Compound; Symmetry; Method; Remark; Result
SbB3Se6; P-1, No. 2; ML-r²SCAN+rVV10; -; estimated Eg 1.98 eV
Ba31YO31N; P4mm, No. 99; ML-r2SCAN meta-GGA; -; ε∞ 3.99
SrClF5; P-1, No. 2; ML-PBE0; -; ε∞ 2.14
HoRhGe; Pnma; ML-r2SCAN meta-GGA; -; modulus of rigidity 61 GPa
amorphous Al2O3 covered by crystalline Al3Tc; -; ML-r2SCAN meta-GGA; a learned potential made the glass; work of adhesion Wad for rigid separation 1.72 J/m2
Sr2Mg3Al7Tl3S17; Cmc21, No. 36; ML-r2SCAN meta-GGA; -; ε_elec from r2SCAN 4.77
(SiO2)0.795(B2O3)0.17(CaO)0.035 glass; -; ML-r²SCAN with HSE06's shift; "a learned potential made the glass; this method failed a lab check"; estimated band gap energy by the Tauc method 7.88 eV
Mn3CuF6; P21/c, No. 14; ML-r²SCAN and HSE06; -; ε∞ 2.62
ZrTi2N4 (001) surface; Cmcm, No. 63; an ML model of the study of adsorption in HSE06+D4 (starting from r²SCAN's structures); -; HSE06+D4 adsorption energy of hydrogen -1.40 eV
MgWO4 (011) surface; Cmcm, No. 63; ML-r2SCAN meta-GGA; -; valence band maximum below the vacuum level 8.11 eV
P4/mmm TiAl(101) on F-43m ScPtSb(110); -; ML-r²SCAN+rVV10 with HSE06 band edges; this method failed a lab check; n-type barrier height 0.76 eV
AlGaN2 (000-1) contacted by CuS; -; ML-r²SCAN with HSE06 band edges; this method failed a lab check; n-type barrier height 2.93 eV